{"compound": "K2Na2Nd4Nb2O13", "space_group": "C2/c", "method": "ML-r2SCAN meta-GGA", "K_0 [GPa]": 89}
{"compound": "RbSc2TiPO8", "space_group": "P21/m", "method": "ML-r2SCAN meta-GGA", "K_0 [GPa]": 72}